About these data: all values are estimated by a machine-learned model of the named method and are neither calculated nor measured. Some random noise has been added.

Method: estimated r2SCAN; property: interface segregation energy; structure: a substitutional antimony atom located at the Ge(111)/VSi2 boundary (remark: an idealized interface); value: -1.0 eV.
The estimated r2SCAN value of the segregation energy per dopant atom for vanadium at an interstitial site at the interface of amorphous Y2O3 on Si(001) (remark: an idealized interface; a learned potential made the glass) is -0.1 eV.
Note that the estimated HSE06 pairing energy for neutral pair from neutral constituents (positive means attraction) for Sb on O's site next to interstitial Zn in α-quartz SiO2 (P3221) is 3.9 eV.
For the work of separation (relaxed, with the impurity staying on whichever surface gives the lower energy) for an overlayer of Cu3Au(111) on VB(101) with 7.4e14 boron atoms per square centimetre at the buried interface (remark: this method has passed no lab check, and failed one on pairs that react), the estimated r²SCAN+rVV10 value is 3.31 J m-2.
[estimated r²SCAN+rVV10] The relaxed work of adhesion for the Cu(111)/Mo2N(001) interface after the addition of a sheet density of 3.7e14 nitrogen atoms per cm² (remark: this method has passed no lab check, and failed one on pairs that react) is about 2.2 J m-2.
The estimated r2SCAN value of the segregation energy for a single tantalum interstitial placed at the Co (hcp)-on-Si(001) interface (remark: an idealized interface) is -2.9 eV.
For the H–Te complex (H_i–Te_O) in quartz-type germanium dioxide, the binding energy (positive if they attract) (between neutral defects) expected from estimated HSE06 is -0.5 eV.
The estimated HSE06 functional places the association energy (neutral pair from neutral constituents, isolated defects minus complex) for the Si_S–Zn_i pair in 2H-tungsten disulphide at 1.99 eV.
